Surrogate-model predictions

We ran ML-r2SCAN+rVV10 on tetragonal Mo₂B(001) on bcc Li(110) and found that its work of interfacial separation is 2.29 J m⁻².
When cubic ScAuSn(110) on tetragonal AgInSe₂(101) is calculated with ML-r2SCAN+rVV10, the work of interfacial separation is 1.33 J m⁻².
We ran ML-r2SCAN+rVV10 on orthorhombic AgCu₂PS₄(010) on orthorhombic AlGaN₂(010) [wurtzite (10-10)] and found that its work of interfacial separation is 0.72 J m⁻².
We ran ML-r2SCAN+rVV10 on β′-TaRu(110) on rhombohedral RbLuO₂(10-14) (remark: this method failed a lab check: work of separation) and found that its work of interfacial separation is 1.52 J m⁻².
When orthorhombic AgCuS(010) on tetragonal AlGaAs₂(001) [zincblende (100)] is calculated with ML-r2SCAN+rVV10, the work of interfacial separation is 1.07 J m⁻².
We ran ML-r2SCAN+rVV10 on Pnnm CuSe2(001) on Im-3m W(100) and found that its work of interfacial separation is 3.77 J m⁻².
When TaN(11-20) (P-6m2) on orthorhombic ZrTe₅(010) is calculated with ML-r2SCAN+rVV10, the work of interfacial separation is 1.25 J m⁻².
When C15 LuIr₂(111) on rocksaline MgMoN₂(0001) is calculated with ML-r2SCAN+rVV10 (remark: this method failed a lab check: work of separation), the work of interfacial separation is 2.52 J m⁻².
When tetragonal PbTiO₃(100) on orthorhombic FeP₂(101) is calculated with ML-r2SCAN+rVV10, the work of interfacial separation is 1.83 J m⁻².
We ran ML-r2SCAN+rVV10 on a RuAl(110)/BeAl₂O₄(101) stack (remark: this method failed a lab check: a work of adhesion's change between two substrates) and found that its work of separation (WoS) is 1.55 J m⁻².
We ran ML-r2SCAN+rVV10 on hexagonal Nb₂GaC(0001) on cubic LaH₂(110) and found that its work of interfacial separation is 1.96 J m⁻².
We ran ML-r2SCAN+rVV10 on trigonal PtSe₂(0001) on hexagonal Zr₅Si₃(10-10) and found that its work of interfacial separation is 2.29 J m⁻².
When orthorhombic Nb₃B₄(101) on cubic NiAl(110) is calculated with ML-r2SCAN+rVV10, the work of interfacial separation is 3.55 J m⁻².
When R-3m Sb2Te2Se(0001) on I41/amd BaCu2O2(100) is calculated with ML-r2SCAN+rVV10, the work of interfacial separation is 0.57 J m⁻².
When P4/nmm BaHfN2(001) on P63/mmc SrIn2P2(0001) is calculated with ML-r2SCAN+rVV10, the work of interfacial separation is 0.72 J m⁻².
When Pm-3m ScAl3(111) on P4/mbm Nb3Si2(100) is calculated with ML-r2SCAN+rVV10, the work of interfacial separation is 3.08 J m⁻².
We ran ML-r2SCAN+rVV10 on fcc Al(111) on rock-salt KF(100) (remark: this method failed a lab check: work of separation) and found that its work of interfacial separation is 0.32 J m⁻².
When hexagonal MoSe₂(0001) on tetragonal AgGaS₂(101) is calculated with ML-r2SCAN+rVV10, the work of interfacial separation is 0.32 J m⁻².
We ran ML-r2SCAN+rVV10 on rhombohedral Ti₈C₅(01-12) on orthorhombic Cr₃C₂(001) and found that its work of interfacial separation is 3.99 J m⁻².
When tetragonal TiSb₂(110) on orthorhombic BaBr₂(001) is calculated with ML-r2SCAN+rVV10 (remark: this method failed a lab check: work of separation), the work of interfacial separation is 0.51 J m⁻².
We ran ML-r2SCAN+rVV10 on cubic YB₆(111) on tetragonal BaCu₂O₂(100) (remark: this method failed a lab check: work of separation) and found that its work of interfacial separation is 1.27 J m⁻².
When orthorhombic Cu₂CdGeS₄(010) on cubic Ar(111) is calculated with ML-r2SCAN+rVV10, the work of interfacial separation is 0.15 J m⁻².
When CdSb-type ZnAs(010) on orthorhombic Pb₂OClF(010) is calculated with ML-r2SCAN+rVV10, the work of interfacial separation is 0.35 J m⁻².
We ran ML-r2SCAN+rVV10 on orthorhombic FeB(001) on hexagonal Zr(10-11) and found that its work of interfacial separation is 3.96 J m⁻².
We ran ML-r2SCAN+rVV10 on rhombohedral Sr₂NBr(10-14) on tetragonal Sm₂O₂Te(103) and found that its work of interfacial separation is 0.99 J m⁻².
We ran ML-r2SCAN+rVV10 on Pnma Sr3GeO(100) on P4/nmm LaOF(100) and found that its work of interfacial separation is 1.32 J m⁻².
When tetragonal V₅Si₃(110) on C15 YNi₂(111) is calculated with ML-r2SCAN+rVV10, the work of interfacial separation is 3.58 J m⁻².
When orthorhombic Pd₃S(001) on monoclinic PbTi₃O₇(001) is calculated with ML-r2SCAN+rVV10 (remark: this method failed a lab check: work of separation), the work of interfacial separation is 1.2 J m⁻².
When I4/mcm Ir3Si(001) on P21/m HfSe3(001) is calculated with ML-r2SCAN+rVV10 (remark: this method failed a lab check: work of separation), the work of interfacial separation is 1.6 J m⁻².
We ran ML-r2SCAN+rVV10 on C15 ScNi₂(100) on cubic RuAl(100) and found that its work of interfacial separation is 4.85 J m⁻².
When P-6m2 MoC(10-10) on Pm-3m NiAl(110) is calculated with ML-r2SCAN+rVV10, the work of interfacial separation is 4.01 J m⁻².
We ran ML-r2SCAN+rVV10 on cubic DyH₂(111) on rhombohedral KLaO₂(0001) (remark: this method failed a lab check: work of separation) and found that its work of interfacial separation is 0.15 J m⁻².